Task: estimate the ML-r²SCAN with HSE06 band edges result for YAu on CdZnTe2(001) (remark: this method failed a lab check).
Answer: n-type barrier height 0.30 eV

Task: estimate the ML-r2SCAN result for the (010) surface of Tl2Ag(SeO4)2·6H2O in P21/c (from the bulk band edges).
Answer: VBM depth below vacuum 6.12 eV

Task: estimate the ML-r2SCAN result for LaHSe in P-6m2, hexagonal.
Answer: formation enthalpy -1.76 eV atom⁻¹

Task: estimate the ML-r2SCAN result for K3Sc3GeO8 in R-3m, rhombohedral.
Answer: shear elastic modulus 64 GPa

Q: What does ML-HSE06+SOC give for the ZnSe1−xTex (x = 0.3125)–AlAs1−xPx (x = 0.75) heterointerface on GaAs(001) (remark: this method failed a lab check)?
A: The valence band offset (ZnSe0.6875Te0.3125 relative to AlAs0.25P0.75) is 0.40 eV.

Task: estimate the ML-r2SCAN result for TiCrSi in P4/nmm (remark: without LO-TO splitting).
Answer: highest phonon wavenumber at q = 0 (without LO–TO splitting) 411 cm-1

Q: What does ML-r2SCAN give for tantala in P42/mmc, tetragonal?
A: The predicted band gap is 2.47 eV.

Task: estimate the ML-HSE06 result for tantalum bismuth carbide (TaBi2C6) in P42/mnm, tetragonal.
Answer: formation enthalpy 0.26 eV atom⁻¹